Task: estimate the ML-r2SCAN+rVV10 result for YLiTeS in No. 166.
Answer: estimated V(dE_g/dV) 1.9 eV

Task: estimate the ML-r2SCAN+rVV10 result for Rb6SeI4 in No. 128.
Answer: electron m* (∥ c) 0.3 mₑ

Q: What does ML-DD-r2SCANH with spin-orbit coupling give for Ca3Zr10Sn2Pb5O30 in No. 15?
A: The lowest direct band-to-band transition energy minus band gap in DD-r2SCANH is 0.04 eV.

Task: estimate the ML-r2SCAN+rVV10 with HSE06 band edges result for P63/mmc Ru(10-10) on P4mm BaTiO3(100) (remark: this method failed a lab check).
Answer: hole injection barrier 2.9 eV

Q: What does ML-r2SCAN+rVV10 give for Cs2La2Bi2S in No. 139?
A: The density is 5.6 g/cm3.

Task: estimate the ML-DFT-r2SCAN result for NaYZrO4 in P-421m.
Answer: net spin moment 0.00 μB per atom

Task: estimate the ML-DFT-r2SCAN result for PaRe2Ge in No. 25.
Answer: smallest principal plasma frequency 2.2 eV

Task: estimate the ML-r2SCAN+SOC result for NH4ZrOF3 in No. 28.
Answer: CB spin-splitting coefficient α 0.100 eV Å

Task: estimate the ML-DFT-r2SCAN result for ZnBeAlPN4 in No. 33.
Answer: energy spacing of the two uppermost valence bands 0.02 eV

Task: estimate the ML-DFT-r2SCAN result for AcTaO4 in No. 15.
Answer: max. phonon frequency 829 cm⁻¹

Q: What does ML-DFT-r2SCAN give for TlNiH4 in No. 2?
A: The E_coh per atom is 2.6 eV per atom.

Task: estimate the ML-r2SCAN+rVV10 result for Ta2Si2Sb2Au11 in R-3m.
Answer: imaginary part of the dielectric constant due to interband transitions at 1.5 eV 30

Q: What does ML-r2SCAN+SOC give for Al2TlInSe6 in Cmc21?
A: The CB spin-splitting coefficient α is 0.125 eV Å.

Q: What does ML-DFT-r2SCAN give for PbSnO3 in No. 221?
A: The F_vib including zero-point energy at 600 K is -104 meV per atom.

Task: estimate the ML-DFT-r2SCAN result for Cu2MgIr3As4 in No. 115.
Answer: worst-axis ρ0λ 25 ×10⁻¹⁶ Ω m²

Q: What does ML-r2SCAN with HSE06 band edges give for Ge on In's site in InAl7N8 in Cm (in the growth that favours it most) (remark: further charges may be stable)?
A: The formation energy at the VBM for charge state 0 is 1.7 eV.